Surrogate-model predictions

At the ML-r²SCAN+rVV10 level, a film of CuAu(101) on NiSi(011) (remark: this method has passed no lab check, and failed one on pairs that react) shows a work of separation of 2.61 J/m².
At the ML-r²SCAN+rVV10 level, Pm-3m YPt3(100) on P-3m1 Ba5Nb4O15(0001) (remark: this method failed a lab check: work of separation) shows a work of separation of 1.03 J/m².
According to ML-r²SCAN+rVV10, the hexagonal NbSi$_{2}$(10$\bar{1}$0)/trigonal CaIr$_{2}$P$_{2}$(10$\bar{1}$0) interface (remark: this method failed a lab check: work of separation) has a work of separation of 2.61 J/m².
According to ML-r²SCAN+rVV10, the rhombohedral MoB$_{2}$(10$\bar{1}$1)/rhombohedral ZnCO$_{3}$(10$\bar{1}$4) interface (remark: this method failed a lab check: work of separation) has a work of separation of 1.27 J/m².
At the ML-r²SCAN+rVV10 level, the γ-Ni(100)/hexagonal ScB$_{2}$(11$\bar{2}$0) interface shows a work of separation of 4.22 J/m².
At the ML-r²SCAN+rVV10 level, Ir(001) on NbN(110) (rock salt structure) (remark: this method has passed no lab check, and failed one on pairs that react) shows a work of separation of 4.48 J/m².
According to ML-r²SCAN+rVV10, Pbcm PbO(100) on P42/mnm TiO2(110) has a work of separation of 0.39 J/m².
At the ML-r²SCAN+rVV10 level, the hexagonal Mo$_{2}$GaC(0001)/face-centered cubic Au(111) interface shows a work of separation of 3.72 J/m².
According to ML-r²SCAN+rVV10, the tetragonal MoSi$_{2}$(101)/hexagonal TaSi$_{2}$(0001) interface has a work of separation of 3.38 J/m².
At the ML-r²SCAN+rVV10 level, the tetragonal SrS$_{2}$(001)/spinel ZnCr$_{2}$O$_{4}$(100) interface shows a work of separation of 2.14 J/m².
According to ML-r²SCAN+rVV10, the AlB2-type ThNi$_{2}$(0001)/B1 MgO(100) interface (remark: this method failed a lab check: work of separation) has a work of separation of 1.03 J/m².
At the ML-r²SCAN+rVV10 level, the rutile-type RuO$_{2}$(110)/tetragonal CoSn$_{2}$(100) interface shows a work of separation of 1.71 J/m².